Output of a DFT surrogate for real and hypothetical materials (not first-principles results)

compound & functional & Φ$_{Bn}$ [eV] \\
\hline
Ni(111) on CaF2(111) (fluorite structure) & ML-r2SCAN+rVV10 with HSE06 band edges & 3.82 \\
Sn(100) coating on MgSiN$_{2}$(100) (β-NaFeO2 structure) & ML-r2SCAN+rVV10 with HSE06 band edges & 3.16 \\
La(111) coating on ZrSiO$_{4}$(100) (zircon structure) & ML-r2SCAN+rVV10 with HSE06 band edges & 1.29 \\
Fe(110) coating on Ta$_{3}$N$_{5}$(011) (pseudobrookite structure) & ML-r2SCAN+rVV10 with HSE06 band edges & 0.18 \\
Ir(001) on Ti-ended CaTiO3(010) (orthorhombic perovskite structure) & ML-r2SCAN+rVV10 with HSE06 band edges & 0.92 \\
Cu(111) coating on LiGaO$_{2}$(010) (β-NaFeO2 structure) & ML-r2SCAN+rVV10 with HSE06 band edges & 1.77 \\
Bi(0001) coating on Li$_{3}$PO$_{4}$(110) (lithiophosphate structure) & ML-r2SCAN+rVV10 with HSE06 band edges & 5.10 \\
Sb(0001) coating on MgSiN$_{2}$(010) (β-NaFeO2 structure) & ML-r2SCAN+rVV10 with HSE06 band edges & 3.18 \\